Values estimated by a neural network for real and hypothetical materials:

1. lanthanum diarsenide (space group P2<sub>1</sub>/c), As-site Sn (Sn<sub>As</sub>): ML-r²SCAN+rVV10 with HSE06 band edges (remark: further charges may be stable) trap level E<sub>t</sub> − E<sub>v</sub> (0/1-) 0.17 eV